Machine-learned estimates follow: all values approximate what the named method would give, and none is a calculation or measurement. Some random noise has been added.

Applied to the beryllium–rhenium complex (Be_Ga–Re_Ga) in indium gallium zinc oxide (P2/m, monoclinic, ordered alloy phase), estimated HSE06 hybrid DFT gives the pairing energy (energy cost of separating the pair) for neutral defects as 1.6 eV.
The interface segregation energy that estimated r2SCAN meta-GGA assigns to the Mg-on-Ge substitution at the plane of contact between a-La<sub>2</sub>O<sub>3</sub> and Ge(001) (remark: an idealized interface; a learned potential made the glass) is about -3.1 eV.
Entry for Ag(111) on ζ-Fe2N-type W<sub>2</sub>C(101) with 1.1e15 atoms/cm² of N between them (remark: not checked against measurements): estimated r2SCAN meta-GGA work of separation after relaxation = about 0.70 J/m².
Estimated HSE06 hybrid DFT puts the binding energy of the complex (positive if bound) for neutral pair from neutral constituents for the (Zr_{Cu}–Pt_{i}) defect complex in dicopper oxide (Pn-3m) at about 2.5 eV.
For a system consisting of an extra Cr atom between lattice sites added to a monovacancy with one N substituted in its first shell in diamond-cubic germanium (Fd3̄m, no. 227) (remark: all defects neutral), the estimated HSE06 hybrid DFT interstitial-to-cluster binding energy is 4.4 eV.
The interfacial segregation energy (energy at the preferred interface site, taking the semiconductor interior as zero) obtained with estimated r2SCAN meta-GGA for one Te atom in place of a host Ge atom at the buried interface of ZrGe<sub>2</sub>-covered Ge(111) (remark: an idealized interface) is -2.8 eV.
Based on estimated HSE06 hybrid DFT, the pair binding energy (positive = bound) for neutral pair from neutral constituents for the V_O-Na_Hf associate in ordered Hf0.5Zr0.5O2 (Pc, an ordered alloy) is estimated at about 7.7 eV.
We consider a single Al interstitial at the buried interface of a-Ti<sub>0.8</sub>Si<sub>0.2</sub>O<sub>2</sub>-covered SiGe(001) (remark: an idealized interface; a learned potential made the glass), for which the estimated r2SCAN meta-GGA segregation energy (best interface site versus semiconductor bulk, negative values favour pile-up) is about -4.33 eV.
Note on the Nb_W–Ta_i pair in 2H-S2W: binding energy (positive if they attract) (between neutral defects) with estimated HSE06 hybrid DFT is about 1.7 eV.
For the (Fe(i)–B(i)) defect complex in zinc-blende SiGe (F-43m, atomically ordered alloy), we find the estimated HSE06 hybrid DFT binding energy Eb (> 0 is attractive) for neutral pair from neutral constituents to be 2.49 eV.
The estimated r2SCAN meta-GGA value of the work of separation (relaxed, with the impurity staying on whichever surface gives the lower energy) for a film of Sb(0001) on Sr-terminated cubic perovskite-type SrMoO<sub>3</sub>(001) with 12.0 atoms of H per square nanometre at the interface (remark: not checked against measurements) is about 0.1 J/m².
